Crystal & Space group & Functional & CBM effective mass [m_e] \\
\hline
ZnN2O2F4 & #59 & ML-r2SCAN+rVV10 & 5.5 \\